ML estimates (not simulated directly).

[ML-HSE06 hybrid DFT] zirconium oxide (ZrO₂) (Pbca), substitutional Ti impurity at the Zr site (remark: further charges may be stable): E(0/+) - E_VBM = 0.5 eV
[ML-r2SCAN with HSE06 band edges] gallium aluminum arsenide (Ga₇AlAs₈) (F4̄3m), substitutional O impurity at the As site (remark: further charges may be stable): E(0/+) - E_VBM = 0.7 eV
[ML-DD-RSH-CAM] BaZrAl₂Si₇O₂₀ (Pc), substitutional Nb impurity at the Zr site (remark: further charges may be stable): E(0/+) - E_VBM = 5.1 eV
[ML-r2SCAN with HSE06 band edges] magnesium phosphide (MgP₂) (I4/mcm), substitutional O impurity at the P site (remark: further charges may be stable): E(0/+) - E_VBM = 0.6 eV
[ML-r2SCAN with HSE06 band edges] Li5AlO4 (Pbca), Fe on Li's site (remark: further charges may be stable): E(0/+) - E_VBM = 4.8 eV
[ML-r2SCAN with HSE06 band edges] beta-ZnC₂O₄, substitutional N impurity at the O site (remark: further charges may be stable): E(0/+) - E_VBM = 1.3 eV
[ML-DD-RSH-CAM] strontium scandium oxide (SrSc₂O₄) (Pnma), substitutional Zr impurity at the Sc site (remark: further charges may be stable): E(0/+) - E_VBM = 6.0 eV
[ML-DD-RSH-CAM] strontium zinc oxide (SrZnO₂) (Pnma), substitutional Al impurity at the Zn site (remark: further charges may be stable): E(0/+) - E_VBM = 5.3 eV
[ML-r2SCAN with HSE06 band edges] cadmium phosphide (CdP₂) (Pna2₁), substitutional Ni impurity at the P site (remark: further charges may be stable): E(0/+) - E_VBM = 0.4 eV
[ML-r2SCAN with HSE06 band edges] Be₂GeS₄ (Pnma), antisite Ge on the Be sublattice (remark: further charges may be stable): E(0/+) - E_VBM = 1.6 eV
[ML-HSE06 hybrid DFT] indium gallium oxide (In₃GaO₆) (R3̄), interstitial H (remark: further charges may be stable): E(0/+) - E_VBM = 3.0 eV
[ML-r2SCAN with HSE06 band edges] PoO₂ (Fm3̄m), substitutional Cl impurity at the O site (remark: further charges may be stable): E(0/+) - E_VBM = 2.6 eV
[ML-HSE06 hybrid DFT] CsHoHgTe3 (Cmcm), Cs on Hg's site (remark: further charges may be stable; 4f levels left out): E(0/+) - E_VBM = 0.3 eV
[ML-r2SCAN with HSE06 band edges] gallium titanium oxide (Ga₄TiO₈) (C2/m), substitutional N impurity at the O site (remark: further charges may be stable): E(0/+) - E_VBM = 1.2 eV
[ML-r2SCAN+rVV10 with HSE06 band edges] magnesium bismuth selenide (Mg₂Bi₂Se₅) (P3̄m1), substitutional Er impurity at the Mg site (remark: further charges may be stable; 4f levels left out): E(0/+) - E_VBM = 1.3 eV
[ML-HSE06 hybrid DFT] Si3N4 (Fd-3m), C on N's site (remark: further charges may be stable): E(0/+) - E_VBM = 1.1 eV
[ML-HSE06 hybrid DFT] In3PO4 (P63), Sn on In's site (remark: further charges may be stable): E(0/+) - E_VBM = 0.7 eV
[ML-HSE06 hybrid DFT] orthorhombic PrGaO₃, vacancy on the O sublattice (remark: further charges may be stable; 4f levels left out): E(0/+) - E_VBM = 3.4 eV
[ML-r2SCAN with HSE06 band edges] strontium bismuth oxide (Sr₂Bi₂O₇) (Imma), substitutional Zr impurity at the Bi site (remark: further charges may be stable): E(0/+) - E_VBM = 0.6 eV
[ML-r2SCAN with HSE06 band edges] ZnGa₂SiAs₄ (I4̄2m), substitutional Pm impurity at the Zn site (remark: further charges may be stable; 4f levels left out): E(0/+) - E_VBM = 1.6 eV
[ML-HSE06 hybrid DFT] Mg3SnO (Pm-3m), O on Sn's site (remark: further charges may be stable): E(0/+) - E_VBM = 0.3 eV
[ML-r2SCAN+rVV10 with HSE06 band edges] GeAsS (Pnna), substitutional F impurity at the S site (remark: further charges may be stable): E(0/+) - E_VBM = 1.4 eV
[ML-HSE06 hybrid DFT] calcium titanium nitride (Ca₄TiN₄) (P1̄), substitutional Sm impurity at the Ca site (remark: further charges may be stable; 4f levels left out): E(0/+) - E_VBM = 2.4 eV
[ML-r2SCAN with HSE06 band edges] CaMgBe2Te4 (I-4), I on Te's site (remark: further charges may be stable): E(0/+) - E_VBM = 2.5 eV
[ML-r2SCAN with HSE06 band edges] Sr4Ag2HgCd3V6O24 (C2/c), interstitial Ag (remark: further charges may be stable): E(0/+) - E_VBM = 2.8 eV
[ML-r2SCAN with HSE06 band edges] lithium niobium oxide (Li₃Nb₄O₁₂) (P1), Nb self-interstitial (remark: further charges may be stable): E(0/+) - E_VBM = 2.7 eV
[ML-r2SCAN with HSE06 band edges] sodium rubidium aluminum oxide (NaRbAl₂O₄) (P2₁), vacancy on the O sublattice (remark: further charges may be stable): E(0/+) - E_VBM = 3.1 eV
[ML-r2SCAN+rVV10 with HSE06 band edges] Rh2O(SeO3)2 (Pba2), interstitial Rh (remark: further charges may be stable): E(0/+) - E_VBM = 1.5 eV
[ML-HSE06 hybrid DFT] TiSnO3 (P21/m), Cl on O's site (remark: further charges may be stable): E(0/+) - E_VBM = 2.0 eV
[ML-r2SCAN with HSE06 band edges] In(SeO₃)(OH) (P1̄), substitutional Cl impurity at the O site (remark: further charges may be stable): E(0/+) - E_VBM = 3.1 eV
[ML-r2SCAN with HSE06 band edges] Sr4Ge3O10 (I4/mmm), interstitial Ge (remark: further charges may be stable): E(0/+) - E_VBM = 3.1 eV
[ML-HSE06 hybrid DFT] Nb2Se9 (P-1), P on Se's site (remark: further charges may be stable): E(0/+) - E_VBM = 0.1 eV